Estimated by a model fitted to DFT

surrogate HSE06 predicts that the Ga_P-V_P pair in zinc-blende InP has a binding energy (positive if they attract) (Ga_P(-2) + v_P(+1) → Ga_P–v_P(-1)) of 0.93 eV.
ML-estimated HSE06 gives the I_O-Li_La complex in hexagonal La2O3 an equilibrium binding energy at mid-gap of 1.76 eV.